Surrogate-model predictions for known or invented materials

an ML model of a dielectric-dependent hybrid with spin–orbit coupling run on LaScO3–BaxSr1−xTiO3 (x = 0.5) heterointerface, pseudomorphic on NdScO3(001) (remark: this method failed a lab check) finished: valence band offset ΔE_v (positive if lower in Ba0.5Sr0.5TiO3) = -0.38 eV
ML-HSE06 with spin–orbit coupling run on AlAs1−xPx (x = 0.8125)–InxGa1−xP (x = 0.5) heterointerface, pseudomorphic on GaAs(001) (remark: this method failed a lab check) finished: valence band offset ΔE_v (positive if lower in In0.5Ga0.5P) = -0.34 eV
ML-r2SCAN with hybrid band edges run on Ga2AsP channel with an a-SmScO3 dielectric (remark: a learned potential made the glass; this method failed a lab check; 4f levels left out) finished: conduction-band offset ΔE_c (SmScO3 relative to Ga2AsP) = 1.47 eV
ML-HSE06 with spin–orbit coupling run on In0.375Ga0.625As/AlSb on InP(001) (remark: this method failed a lab check) finished: conduction band offset ΔE_c (positive if lower in In0.375Ga0.625As) = 0.84 eV
ML-DFT-r2SCAN run on Ni9Pt2Sb (P-3m1, #164) finished: estimated E_gap = 0.00 eV
ML-DFT-r2SCAN run on gold, dilute Mn solute finished: heat of solution with respect to the pure elemental solute = -0.88 eV
ML-r2SCAN with HSE06's shift run on amorphous Zr86Hf9Ge5 oxide (remark: a learned potential made the glass; this method failed a lab check) finished: estimated Tauc-plot optical bandgap = 5.09 eV
ML-DFT-r2SCAN run on HfInNiF10 (P-1, #2), calculated at 300 K finished: lattice thermal conductivity without isotope scattering = 2.44 W/(m K)